ZnHf(BO3)2 (R-3) | ML-r²SCAN | mean electron effective mass 1.32 m_e
O$_{12}$H$_{10}$Cl$_{3}$S (C2/c) | ML-r²SCAN+rVV10 | mean electron effective mass 15.3 m_e
KNa2Bi2P3O12 (P-1) | ML-r²SCAN | mean electron effective mass 1.60 m_e
Gd$_{3}$SbO$_{7}$ (Cmcm) | ML-r²SCAN+rVV10 | mean electron effective mass 0.59 m_e